Estimated by a model fitted to DFT

At the surrogate r2SCAN+rVV10 level, I4/mcm Ta2B(001) on Fm-3m PaN(111) shows a work of interfacial separation of 4.1 J m-2.
At the surrogate r2SCAN+rVV10 level, cubic Rb3AuO(110)/cubic ZnSe(110) shows a work of interfacial separation of 0.7 J m-2.
At the surrogate r2SCAN+rVV10 level, R-3m NaYS2(0001) on Fm-3m K2PdCl6(111) shows a work of interfacial separation of 0.5 J m-2.
According to surrogate r2SCAN+rVV10, B2 PrCd(100)/3C-Ag(111) has a work of interfacial separation of 1.9 J m-2.
According to surrogate r2SCAN+rVV10, γ-Ni(100)/cubic Ta3Al2C(110) has a work of interfacial separation of 4.7 J m-2.
At the surrogate r2SCAN+rVV10 level, Cmcm NbB(010) on Fm-3m K2O(111) (remark: this method failed a lab check: work of separation) shows a work of interfacial separation of 0.4 J m-2.
According to surrogate r2SCAN+rVV10, I-42m Cu2HgGeS4(001) on P4/nmm PrOCl(001) has a work of interfacial separation of 0.5 J m-2.
According to surrogate r2SCAN+rVV10, orthorhombic Ca2SiO4(010)/orthorhombic Ge2ON2(100) has a work of interfacial separation of 2.8 J m-2.
According to surrogate r2SCAN+rVV10, tetragonal Ta2Se(001)/orthorhombic Ag2GeS3(100) (remark: this method failed a lab check: work of separation) has a work of interfacial separation of 0.4 J m-2.
At the surrogate r2SCAN+rVV10 level, P63/mcm Ta5N6(0001) on P6322 BaAl2O4(0001) (remark: this method failed a lab check: work of separation) shows a work of interfacial separation of 4 J m-2.
At the surrogate r2SCAN+rVV10 level, I41md TaP(001) on I4/mmm Y2BiO2(103) shows a work of interfacial separation of 3 J m-2.
At the surrogate r2SCAN+rVV10 level, cubic Laves phase LuIr2(111)/trigonal SrGeTeO6(0001) (remark: this method failed a lab check: work of separation) shows a work of interfacial separation of 2 J m-2.
At the surrogate r2SCAN+rVV10 level, a Cu3Au(111)/Na2O(111) (antifluorite type) stack (remark: this method failed a lab check: a work of adhesion's change between two substrates) shows a work of separation (WoS) of 0.6 J m-2.
At the surrogate r2SCAN+rVV10 level, tetragonal FePt(001)/rhombohedral KNdS2(0001) (remark: this method failed a lab check: work of separation) shows a work of interfacial separation of 0.5 J m-2.
According to surrogate r2SCAN+rVV10, L12 Ni3Si(100)/ReO3-type ScF3(100) (remark: this method failed a lab check: work of separation) has a work of interfacial separation of 0.7 J m-2.
According to surrogate r2SCAN+rVV10, Fm-3m NdSb(100) on Im-3m W(110) has a work of interfacial separation of 2.5 J m-2.
According to surrogate r2SCAN+rVV10, cubic LuRh2(110)/ζ-Fe2N-type V2C(110) has a work of interfacial separation of 5.6 J m-2.
According to surrogate r2SCAN+rVV10, monoclinic Y2SiO5(11-1)/monoclinic In6S7(001) has a work of interfacial separation of 0.6 J m-2.
At the surrogate r2SCAN+rVV10 level, a Ga(010)/NiSi(011) (MnP type) stack (remark: this method has passed no lab check, and failed one on pairs that react) shows a work of separation (WoS) of 2.2 J m-2.
At the surrogate r2SCAN+rVV10 level, β-DyH2(111)/body-centered cubic K(110) shows a work of interfacial separation of 0.5 J m-2.
At the surrogate r2SCAN+rVV10 level, B1 KF(100)/tetragonal Cu2ZnGeSe4(001) shows a work of interfacial separation of 0.3 J m-2.
According to surrogate r2SCAN+rVV10, hexagonal TaB2(10-11)/cubic Fe(100) has a work of interfacial separation of 4.2 J m-2.
According to surrogate r2SCAN+rVV10, Fm-3m CoSi2(110) on P-6m2 WN(0001) has a work of interfacial separation of 5.3 J m-2.
According to surrogate r2SCAN+rVV10, cubic SiGe(110)/orthorhombic KAuO2(010) has a work of interfacial separation of 0.3 J m-2.